Surrogate-model predictions

With surrogate HSE06, we obtain for diffusion of interstitial Co in polar orthorhombic hafnia in Pca21, No. 29 (charge state +1) a migration barrier of 2.04 eV.
With ML-estimated HSE06, we obtain for the Sr–F complex (Sr_In–F_i) in bixbyite indium(III) oxide in Ia-3, No. 206 a binding energy of the complex for neutral defects (isolated defects minus complex) of 0.87 eV.
With ML-predicted HSE06, we obtain for the Ge–Mn complex (Ge_Ga–Mn_Ga) in hexagonal gallium(III) nitride a binding energy of the complex for neutral defects (isolated defects minus complex) of 2.12 eV.
Calculations on Pt on Si's site next to Zr on Si's site in 4H-SiC in P63mc with ML-predicted HSE06 yield a binding energy of the complex for Pt_Si[+1] + Zr_Si[0] → (Pt_Si-Zr_Si)[+1] (isolated defects minus complex) of 0.19 eV.
Calculations on diffusion of interstitial Ti in wurtzite aluminum nitride in P63mc, No. 186 (charge state +1) with ML-predicted r2SCAN yield a migration barrier of 2.08 eV.
Calculations on the As–vacancy complex (As_Te–Va_Te) in cubic ZnTe (zinc telluride) in F-43m, No. 216 with estimated HSE06 yield a binding energy of the complex for Fermi energy at mid-gap (isolated defects minus complex) of 0.6 eV.
With surrogate HSE06, we obtain for the Sc–H complex (Sc_Al–H_i) in alpha-aluminum oxide (remark: shallow levels aren't counted) a (+1/−1) level relative to the valence band maximum of 5.21 eV.
With surrogate HSE06, we obtain for the Ti–F complex (Ti_Ga–F_i) in monoclinic gallium(III) oxide a binding energy of the complex for neutral defects (isolated defects minus complex) of 2.99 eV.
With ML-estimated HSE06, we obtain for B on Si's site next to interstitial vanadium (V, which isn't a vacancy) in diamond cubic Si in Fd-3m a binding energy of the complex for B_Si[−1] + vanadium_i[+1] → (B_Si-vanadium_i)[0] (isolated defects minus complex) of 0.56 eV.
With ML-HSE06, we obtain for the Cl–vacancy pair moving on the O sublattice in tetragonal zirconium dioxide in P42/nmc, No. 137 (charge state +3) a migration barrier of 1.41 eV.